Estimates for ideal, clean interfaces

Pm-3m ErMg(111) on Fm-3m TaC(100) by ML-estimated r²SCAN+rVV10 => work of separation 2.48 J/m2
Ba (110)/HfN (001) (rock salt structure) by ML-estimated r²SCAN+rVV10 (remark: this method has passed no lab check, and failed one on pairs that react) => work of separation 1.05 J/m2
MgAl2C2 (10-11) (P-3m1) on a Ca2SiO4 (100) (Pnma) substrate by ML-estimated r²SCAN+rVV10 => work of separation 1.53 J/m2
FeSn (10-10) (P6/mmm) on a MgB9N (10-11) (R-3m) substrate by ML-estimated r²SCAN+rVV10 (remark: this method failed a lab check: work of separation) => work of separation 2.21 J/m2
ZrIr3 (111) (Pm-3m) on a PtCoO2 (0001) (R-3m) substrate by ML-estimated r²SCAN+rVV10 => work of separation 6.31 J/m2
Fd-3m HfW2(111) on P6/mmm La10Si8O3(10-10) by ML-estimated r²SCAN+rVV10 => work of separation 3.48 J/m2
P63/mmc Cd(10-11) on I4/mcm Nb5Si3(110) by ML-estimated r²SCAN+rVV10 => work of separation 2.77 J/m2
Pa (101) (I4/mmm) on an Al6Ge5 (10-11) (R-3c) substrate by ML-estimated r²SCAN+rVV10 (remark: this method failed a lab check: work of separation) => work of separation 2.88 J/m2
LaCu2 (0001) (P6/mmm) on a TlInTe2 (100) (I4/mcm) substrate by ML-estimated r²SCAN+rVV10 (remark: this method failed a lab check: work of separation) => work of separation 1.54 J/m2
Ta (110)/B-terminated AlB2 (0001) (aluminium diboride structure) by ML-estimated r²SCAN+rVV10 (remark: this method has passed no lab check, and failed one on pairs that react) => work of separation 5.58 J/m2
PbTi3O7 (001) (P21/m) on a Cs2TeCl6 (111) (Fm-3m) substrate by ML-estimated r²SCAN+rVV10 => work of separation 0.46 J/m2
AlN (11-20) (P63mc) on a SrCu2O2 (100) (I41/amd) substrate by ML-estimated r²SCAN+rVV10 => work of separation 2.62 J/m2